These calculated values have been blurred a little, so none is exact.

Our approximate HSE06 estimate of the partition energy (inside Al0.5Ga0.5As less inside GaAs) for the Be-on-Al or Be-on-Ga substitutional defect at the interface of Al0.5Ga0.5As on (001) GaAs (1.56×10¹⁴ cm⁻²) is 0.16 eV.
Applied to Ta substituting for Mo complexed with the Mo vacancy (Ta_Mo–V_Mo) in 2H-MoS2, approximate HSE06 gives the binding energy (positive if they attract) (Fermi level at the valence band's top) as about 0.4 eV.
In this work, the conduction offset (film less substrate) for BaMgF4(010) [Cmc21] covered by ZnSe(110) [F-43m] at the approximate r2SCAN+rVV10 with HSE06 band edges level is about -2.2 eV.
For the top of the highest hop in which the guest moves for Ag migration by the vacancy mechanism in Al (Fm-3m, fcc, on Al's site, paired with a vacancy of Al), the approximate r2SCAN value is 1.05 eV.
Here the hole barrier from the first layer into the second for an AlAs1−xPx (x = 0.6875)/InxAl1−xP (x = 0.1875) heterostructure, strained to In0.1875Al0.8125P (001) is given by approximate HSE06 + SOC as 0.14 eV.
Using approximate r2SCAN, we find that the free energy of segregation to grain boundaries for Ca solute in Ni at 550 K is about -1.46 eV.
We consider substitutional As on Si site 3 (4 Ti and 2 Si neighbors) in layer 1 of the a-Ti0.50Si0.50/Si interface (sample 7), for which the approximate r2SCAN (VASP, relaxed) shift of the electron barrier is 0.01 eV.
For migration of the Ca interstitial in LiTaO3 (R3c, rhombohedral, 2+ charge state) (remark: In r2SCAN the search met a form with two or more host atoms on other elements' sites, 3.2 eV under the path's top), the migration barrier (in all three dimensions) at the approximate r2SCAN level of theory is 5.17 eV.
The predicted unrelaxed work of separation for a crystalline NbTaC2 gate on a-HfO2, with 7 interfacial O atoms per nm² (remark: a learned potential made the glass), using approximate r2SCAN, is 2.04 J/m².
If you need the hole barrier from the lower sheet into the upper for the MoSi2N4/In2Se3-oct vdW heterojunction (remark: this method failed a lab check: barrier for holes), approximate r2SCAN+rVV10 with HSE06 band edges gives about -1.13 eV.
